compound & space group & functional & electronic part of the relative permittivity (ε$_{el}$) \\
\hline
CaLaMgO$_6$P & Cm & ML-DFT (r2SCAN) & 3.69 \\